A machine-learned model estimated all of the following values to approximate the stated functional; they are not calculations or measurements. Some random noise has been added.

The ML-estimated r2SCAN number for the relaxed separation energy per unit area of an overlayer of Co(0001) on YOF(0001) (rhombohedral oxyfluoride structure) with Cl at a coverage of 0.14 ML at the buried interface (remark: not checked against measurements) is 0.10 J/m².
Within the ML-estimated r2SCAN approximation, the interfacial segregation energy for one Li atom in an interstitial position at the plane of contact between La3In and Si(001) (remark: an idealized interface) takes the value -0.1 eV.
The short answer is that the ML-estimated r2SCAN interfacial segregation energy for Pt2Si on Si(110) with one Co atom in an interstitial position at the interface (remark: an idealized interface) is -0.99 eV.
We consider an interstitial Ta atom and S substituting for O in adjacent positions in the ZnO lattice, for which the ML-estimated HSE06 defect binding energy (pair and separate parts all uncharged, positive means bound) is -0.6 eV.
ML-estimated HSE06 neutral-pair binding energy (positive when the pair is more stable than its separate neutral parts) for B substituting for Si in the first coordination shell of Y on the Si sublattice in silicon: 1.2 eV.
ML-estimated r2SCAN predicts the interface segregation energy for an interface between Sb (arsenic type) and Si(110) containing substitutional In on the Si site (remark: an idealized interface) to be -1.04 eV.
Here the dopant segregation energy (best interface site relative to the semiconductor interior, negative if the interface is preferred) for Na at an interstitial site at the boundary between Ge(001) and a film of Pd5B2 (relaxed from COD 1525620) (remark: an idealized interface) is given by ML-estimated r2SCAN as -1.72 eV.
The table lists the ML-estimated r2SCAN+rVV10 relaxed work of separation (impurity left on the energetically preferred surface) for the Ir(111)/TiN(110) (rock salt structure) interface after the addition of 11.1 atoms/nm² of B (remark: this method has passed no lab check, and failed one on pairs that react) as about 4.76 J/m2.
If ML-estimated r2SCAN is used for the Ta interstitial sitting between the Nb film and the Ge(111) surface (remark: an idealized interface), the resulting dopant segregation energy (best interface site relative to the semiconductor interior, negative if the interface is preferred) is -4.29 eV.
At the ML-estimated HSE06 level, the interstitial binding energy (relative to the existing neutral cluster and a distant neutral interstitial, positive if bound) for Ge (Fd-3m) containing an interstitial Pt atom attached to a vacancy whose nearest neighbours include three B is 4.5 eV.
System: the W(110)/HfC(001) (rock salt structure) boundary decorated with an amount of F equivalent to 0.92 ML (remark: not checked against measurements); functional: ML-estimated r2SCAN; relaxed separation work: about 0.8 J/m².
The table lists the ML-estimated r2SCAN interfacial work of separation for Mo(110) in contact with C-ended W2C(110) (ζ-Fe2N structure) across an interface containing 5.0 F atoms per square nanometre (remark: not checked against measurements) as about 1.74 J/m2.
With exchange and correlation described by ML-estimated r2SCAN, the work of adhesion (energy per area to part the interface into relaxed surfaces, leaving the impurity where the energy is lower) for Sr(111) in contact with W-ended tungsten carbide-type WC(0001) across an interface containing Ti at a coverage of 1.43 ML (remark: not checked against measurements) is 1.24 J/m².
